Crystal, Symmetry, Case, Method, Remark, (1+/0) thermodynamic transition level above the valence band edge [eV]
Sr2In2O5, C2/m, Sn replacing In, ML-r2SCAN with HSE06 band edges, further charges may be stable, 3.02
Ba5In2Se6, R-3m, Se antisite on the In site, ML-HSE06, further charges may be stable, 0.42
Sr3ZnTe4, I-42m, Fe replacing Zn, ML-r2SCAN+rVV10 with HSE06 band edges, further charges may be stable, 0.61
ordered Ge0.25Si0.75O2, Immm, F replacing O, ML-HSE06, further charges may be stable, 5.10
Ba2GaNbO6, Fm-3m, W replacing Nb, ML-r2SCAN with HSE06 band edges, further charges may be stable, 3.82
Sc3InS6, R3, V on Sc's site, ML-r2SCAN with HSE06 band edges, further charges may be stable, 0.65
CaTiO3, C2/c, O vacancy, ML-HSE06, further charges may be stable, 4.16
Ac2HPO2, I-42m, Hf replacing Ac, ML-DD-RSH-CAM, further charges may be stable, 2.25